Machine-learning estimates, not calculations

ML-predicted HSE06 gives a complex of a Ba_Hf substitution and an extra, interstitial N atom in monoclinic HfO2 (space group P21/c) a complex binding energy for total charge +1 of 1.99 eV.
ML-HSE06 predicts that the Re_Al-V_O complex in θ-Al2O3 has a binding energy of the complex formed via Re_Al(0) + v_O(0) → Re_Al–v_O(0) of 1.18 eV.
ML-HSE predicts that a pair made of the hydrogen interstitial and the vanadium interstitial in monoclinic zirconia has a complex binding energy (positive = bound) for EF at the CBM of 0.24 eV.
estimated HSE06 predicts that As on Al's site next to Ge on Al's site in rhombohedral LaAlO3 has a binding energy (positive if they attract) (As_Al(+2) + Ge_Al(+1) → As_Al–Ge_Al(+3)) of -0.21 eV.
ML-HSE06 predicts that the nearest-neighbour pair of Ca at a site normally held by Sn and one Ag atom in place of a host Sn atom in rutile SnO2 (remark: shallow levels aren't counted) has a position of the -3/-4 level above the VBM of 2.47 eV.
ML-estimated HSE06 predicts that a complex of rhenium replacing a silicon atom and substitutional antimony on the silicon sublattice in 4H-SiC (space group P63mc) (remark: shallow levels aren't counted) has a ε(+2/+1) − E_V of 1.44 eV.
ML-predicted HSE06 predicts that the Zr_Ga-Cu_i pair in zinc-blende GaP (remark: shallow levels aren't counted) has a +1/0 thermodynamic level (from VBM) of 1.4 eV.
ML-predicted HSE06 gives an interstitial N atom paired with the O interstitial at nearest-neighbour distance in α-quartz SiO2 a binding energy (positive if they attract) (N_i(+1) + O_i(0) → N_i–O_i(+1)) of 2.35 eV.